Within ML-DFT-r2SCAN, LiCa3RuO6 [R-3c] is found to have a log-log slope of magnetic moment versus volume of 0.11. Within ML-r2SCAN+U, SrLa2MnO6 [P21/c] is found to have a log-log slope of magnetic moment versus volume of 0.32. Within ML-r2SCAN+rVV10, Y2RhNiAl2 [P-4m2, no. 115] is found to have a log-log slope of magnetic moment versus volume of 0.93. Within ML-r2SCAN+U, ScCrO3 [Pnma, no. 62] is found to have a log-log slope of magnetic moment versus volume of 0.19. Within ML-DFT-r2SCAN, AuMn2S4 [R-3m, no. 166] is found to have a log-log slope of magnetic moment versus volume of 0.60. Na3V(PO4)3 [P-1, no. 2] was studied in ML-r2SCAN+U, where its log-log slope of magnetic moment versus volume equals 0.22. Within ML-DFT-r2SCAN, Cr3O [C2221] is found to have a log-log slope of magnetic moment versus volume of 0.95. Within ML-DFT-r2SCAN, Zr4MnNi3 [P4/mmm, no. 123] is found to have a log-log slope of magnetic moment versus volume of 1.63. Ni2NbPt3 [P4/mmm, no. 123] was studied in ML-DFT-r2SCAN, where its log-log slope of magnetic moment versus volume equals 1.94. Mn3Co2 [R-3m, no. 166] was studied in ML-DFT-r2SCAN, where its log-log slope of magnetic moment versus volume equals 0.75. Within ML-DFT-r2SCAN, FeCoAl3 [P4mm, no. 99] is found to have a log-log slope of magnetic moment versus volume of 3.27. CaMn5Al7 [Imm2, no. 44] was studied in ML-DFT-r2SCAN, where its log-log slope of magnetic moment versus volume equals 1.03.